Estimated by a model fitted to DFT

estimated r2SCAN gives the Pd interstitial carrying total charge +3 in Y2O3 (Ia-3) (bixbyite) a hopping barrier for long-range diffusion of 1.58 eV.
estimated r2SCAN gives As(S) diffusing via V(S) in the +3 charge state in zinc-blende ZnS an energy barrier for diffusion (excluding formation) of 1.66 eV.